Surrogate-model predictions

Calculations on orthorhombic FeP$_2$(001) grown on cubic MgAl$_2$O$_4$(111) with estimated r2SCAN+rVV10 yield a work of separation of 2.5 J/m².
Calculations on R-3m RbLuSe2(10-14) on Fm-3m ZrO2(111) with estimated r2SCAN+rVV10 yield a work of separation of 0.7 J/m².
With estimated r2SCAN+rVV10, we obtain for cubic ZrIr$_3$(110) grown on tetragonal Sr$_2$TiO$_4$(001) (remark: this method failed a lab check: work of separation) a work of separation of 1.9 J/m².
Calculations on cubic Ir(111) grown on cubic RuAl(100) with estimated r2SCAN+rVV10 yield a work of separation of 5.3 J/m².
With estimated r2SCAN+rVV10, we obtain for I4/mmm Hf3Te2(001) on I41/amd MoB(001) a work of separation of 0.7 J/m².
With estimated r2SCAN+rVV10, we obtain for cubic Na(111) grown on cubic YRh$_2$(110) a work of separation of 1.5 J/m².
Calculations on cubic ZrB$_{12}$(111) grown on cubic Ag(111) with estimated r2SCAN+rVV10 yield a work of separation of 2.2 J/m².
With estimated r2SCAN+rVV10, we obtain for P6/mmm YCo5(0001) on C2/m CuAl(10-1) a work of separation of 4 J/m².